Estimated by a model fitted to DFT

[estimated HSE06 hybrid DFT] 4H-SiC (space group P63mc), vanadium (V, which isn't a vacancy) on Si's site next to interstitial K: E_b (E_F at the CBM, > 0 is attractive) = 0.96 eV